Approximate values: calculated results with some random noise added.

Turning to HgI2 on GaSe, the approximate r2SCAN+rVV10 with HSE06 band edges electron barrier from the lower sheet into the upper amounts to about -0.5 eV.
Approximate r2SCAN+rVV10 with HSE06 band edges puts the electron barrier from the lower sheet into the upper for the ZrSeS/PtTeS vdW heterojunction at about 0.51 eV.
Next is the GaSe/MoₓW₁₋ₓSe₂ (x = 0.25) vdW heterojunction, where approximate r2SCAN+rVV10 with HSE06 band edges puts the electron barrier from the lower sheet into the upper at about 0.1 eV.
The approximate r2SCAN+rVV10 with HSE06 band edges value of the electron barrier from the lower sheet into the upper for the WSTe/PtSe₂ vdW heterojunction is about 0.97 eV.
Method: approximate r2SCAN+rVV10 with HSE06 band edges; property: electron barrier from the lower sheet into the upper; structure: the PtTeSe/WSSe vdW heterojunction; value: about -1.18 eV.
Note on the In2Se3-oct/SiH vdW heterojunction (remark: unreliable, as it has next to no gap): electron barrier from the lower sheet into the upper with approximate r2SCAN+rVV10 with HSE06 band edges is about -2.3 eV.
For the ZrSSe/MoSTe vdW heterojunction (remark: unreliable, as it has next to no gap), the approximate r2SCAN+rVV10 with HSE06 band edges electron barrier from the lower sheet into the upper is -1.5 eV.
Q: What is the approximate r2SCAN+rVV10 with HSE06 band edges electron barrier from the lower sheet into the upper for the GaS/phosphorene vdW heterojunction? A: about 0.55 eV.
For the AlOCl/SnO vdW heterojunction, the electron barrier from the lower sheet into the upper expected from approximate r2SCAN+rVV10 with HSE06 band edges is 0.60 eV.
The table lists the approximate r2SCAN+rVV10 with HSE06 band edges electron barrier from the lower sheet into the upper for Mo0.5W0.5S2 on PtS2 as 0.2 eV.
Using approximate r2SCAN+rVV10 with HSE06 band edges, we find that the electron barrier from the lower sheet into the upper for the HfSeS/MoSe₂ vdW heterojunction is about -0.62 eV.
Result for LaOBr on HfSSe, approximate r2SCAN+rVV10 with HSE06 band edges level, electron barrier from the lower sheet into the upper: about 2.8 eV.
Approximate r2SCAN+rVV10 with HSE06 band edges puts the electron barrier from the lower sheet into the upper for the PbI₂/MoTe₂ vdW heterojunction at -0.4 eV.
Here the electron barrier from the lower sheet into the upper for the MgAl₂Se₄/WSi₂N₄ vdW heterojunction is given by approximate r2SCAN+rVV10 with HSE06 band edges as about -0.15 eV.
The value we adopt for the approximate r2SCAN+rVV10 with HSE06 band edges electron barrier from the lower sheet into the upper of HfSSe on SnS is -1.75 eV.
In approximate r2SCAN+rVV10 with HSE06 band edges, the electron barrier from the lower sheet into the upper associated with the Bi₂Se₃/antimonene vdW heterojunction (remark: unreliable, as it has next to no gap) is about -2.0 eV.
For WTeSe on GeSe, the electron barrier from the lower sheet into the upper expected from approximate r2SCAN+rVV10 with HSE06 band edges is about -0.25 eV.
This section concerns the GaS/TiNBr vdW heterojunction, whose electron barrier from the lower sheet into the upper in approximate r2SCAN+rVV10 with HSE06 band edges is about 2.1 eV.
